{"compound": "CdSbS2Cl", "space_group": "Pnma", "system": "N on Sb's site", "method": "ML-r²SCAN with HSE06 band edges", "remark": "further charges may be stable", "(0/−) thermodynamic transition level above the valence band edge [eV]": 1.29}
{"compound": "Sm₂CS", "space_group": "No. 12", "method": "ML-HSE06 hybrid DFT", "formation enthalpy [eV atom⁻¹]": -1.32}
{"compound": "(101̄7) NiAl₆Si surface", "space_group": "No. 166", "method": "ML-r²SCAN+rVV10", "γ_surf [J/m2]": 1.16}
{"compound": "CdZnO₂", "space_group": "No. 59", "method": "ML-GW (G0W0@r²SCAN)", "estimated E_gap [eV]": 1.51}
{"compound": "vanadium aluminum carbide (0001)/Sr₃P₄(100) interface", "method": "ML-r²SCAN+rVV10 with HSE06 band edges", "remark": "this method failed a lab check", "Schottky barrier height for electrons [eV]": 0.64}
{"compound": "ruthenium metal", "space_group": "No. 194", "system": "dilute limit of S doping", "method": "ML-r2SCAN meta-GGA", "solution energy relative to the elemental solute [eV]": 1.65}
{"compound": "NaTlS₂O₇", "space_group": "No. 2", "method": "ML-r²SCANh", "remark": "without LO-TO splitting", "highest phonon wavenumber at q = 0 (without LO–TO splitting) [1/cm]": 1290}
{"compound": "(102) Zn₂LuTi₂NbO₁₀ surface", "space_group": "No. 57", "method": "ML-r2SCAN meta-GGA", "ionisation energy [eV]": 6.62}
{"compound": "crystalline MnHf electrode on a-Al₂O₃", "method": "ML-r2SCAN meta-GGA", "remark": "a learned potential made the glass", "work of adhesion W_ad for rigid separation [J/m2]": 3.80}
{"compound": "Ba₃GeO(010)/zinc iodide (110) [Pna2₁] interface, fit 3", "method": "ML-r²SCAN+rVV10", "remark": "this method failed a lab check", "W_sep [J/m2]": 1.04}
{"compound": "ErBi on β-Ga2O3(001)", "method": "ML-r²SCAN with HSE06 band edges", "remark": "this method failed a lab check; 4f levels left out", "Schottky barrier height for electrons [eV]": -0.09}
{"compound": "Ti₃MgV₂", "space_group": "No. 123", "method": "ML-r2SCAN meta-GGA", "formation enthalpy [eV atom⁻¹]": 0.03}